Bi(0001) on MoB(110) (α-MoB structure) / ML-r²SCAN+rVV10 (remark: this method failed a lab check) / reversible work per unit area to separate the interface into two free surfaces: 1.15 J/m²
C6H6NO6PZn (space group P21/m) / ML-r²SCAN+rVV10 / hole effective mass: 4.6 m0
Zr2AsO5 (space group C2/c) / ML-r²SCAN+U and PBEsol+U / low-frequency dielectric constant: 16.9
intermetallic ZrTiRh$_6$ (space group P6$_3$/mmc), (10$\bar{1}$2) surface / ML-PBEsol / vacuum work function: 4.51 eV
La$_3$N$_4$ORu (space group I4/mcm) / ML-r²SCAN+rVV10 / modulus of elasticity in shear: 71 GPa
C$_{14}$H$_{13}$BrN$_2$PdIn (space group P$\bar{1}$) / ML-r²SCAN+rVV10 / estimated band-gap energy: 1.97 eV
BGeLiO$_4$ (space group I$\bar{4}$), at a temperature of 300 K / ML-r2SCAN / isotope-pure lattice thermal conductivity (LTC): 23.2 W m⁻¹ K⁻¹
crystalline TaTi on amorphous Al2O3 / ML-r2SCAN (remark: a learned potential made the glass) / work of separation with slabs frozen at the interface geometry: 3.86 J/m²
Rh (100)/1L-WSSe (Se side down) junction / ML-r²SCAN+rVV10 / unrelaxed interfacial cleavage energy: 1.38 J/m²
amorphous In$_5$S$_{77}$Se$_5$Te$_{13}$ / ML-r²SCAN+rVV10 (remark: a learned potential made the glass) / Young's modulus (Y): 13.4 GPa
silver gold iodide (AgAuI$_2$) (space group C2/c) / ML-HSEsol / estimated band-gap energy: 2.75 eV
cobalt diselenide (CoSe$_2$) (space group P$\bar{1}$) / ML-PBEsol + spin-orbit coupling / ρ(300 K): 70 micro-ohm cm
Sr6CaHf(BO3)6 (space group R-3), Pd on O's site / ML-r²SCAN with HSE06 band edges (remark: further charges may be stable) / ε(0/1+) − E$_v$: 2.78 eV
Tm(SeO3)F (space group Pnma), (001) surface, from the bulk band edges / ML-HSE06 (remark: 4f levels left out) / ionization potential: 7.95 eV
magnesium niobium aluminum boride (MgNb$_2$AlB$_8$) (space group P6/mmm), (0001) surface / ML-RPBE / CH$_3$ adsorption energy using the revised PBE functional of Hammer, Hansen and Nørskov: 0.15 eV
intermetallic Pt$_5$ZnSc (space group P4/mmm) / ML-r2SCAN / ρ(300 K): 19.5 micro-ohm cm
(W,Na)O$_x$-inserted amorphous SiO$_2$/HfO$_2$ (inserted cations: 75% W, 25% Na) / ML-r2SCAN (remark: a learned potential made the glass; this method failed a lab check; the HfO2 is largely crystalline) / ΔVt: -0.670 V
manganese copper antimonide (Mn$_3$Cu$_2$Sb$_3$) (space group I4/mmm) / ML-r2SCAN / estimated band-gap energy: 0.00 eV
BiCoIrNi$_6$Ta$_2$ (space group Cmmm) / ML-HSE06 / estimated band-gap energy: 0.00 eV
fluorite CaF$_2$ (110)/rhombohedral KDyS$_2$ (0001) / ML-r²SCAN+rVV10 (remark: this method failed a lab check) / work per unit area to separate the interface into two free surfaces: 0.47 J/m²
Rb2NaTaSe4 (space group Fddd) / ML-r²SCAN+rVV10 / hole effective mass: 1.93 m0
Li3(O2)F (space group R-3m) / ML-HSE06 / estimated band-gap energy: 4.85 eV
Pb (100)/1L-MoSSe (Se side down) junction / ML-r²SCAN+rVV10 with HSE06 band edges (remark: this method failed a lab check) / Φ$_{Bn}$: 0.64 eV
MgZnSn2N2P2 (space group C2) / ML-r2SCAN / estimated band-gap energy: 0.83 eV